Values estimated by a neural network for possibly hypothetical materials:

Calculations on La2NiAuN in P4/mmm with ML-r²SCAN yield a density of states at the Fermi energy including spin-orbit interaction of 0.7 per eV per atom. Calculations on Gd3TaNb2C6 in Cm with ML-r²SCAN yield a density of states at the Fermi energy including spin-orbit interaction of 0.16 per eV per atom.